# Surrogate-model predictions for known or invented materials (not simulated directly)

We ran ML-r²SCAN+U and HSE06 on monoclinic Zn2IrNbO6 (C2/m) and found that its frequency of the strongest IR mode is 530 cm^-1.